Estimates, from a fitted model

Table. ML-estimated bulk modulus [GPa].
Sm1.9Bi0.1Ir2O7 198
Y2Al9Fe3 [Cmcm, #63] 109
Tb0.94Tm0.06Zn2 66
ScTl 68
Ni3P2Se8 29.2
HfNbPrTi 74
LiNi5 150
Sb2Ru2O7 186
PGeS 22.2
CaSnCl6 10.7
CaTi0.67Si1.33O5 121
LaFeGe [P6/mmm, #191] 71
Te4Sn5S 38.5
C2PdCe2 [I4/mmm] 96
BMo3Rh3 313
Y4(P2O7)3 85